formula; space group; functional; WF [eV]
Ga3MnCe(110) surface; I-4m2; ML-r²SCAN+rVV10; 4.02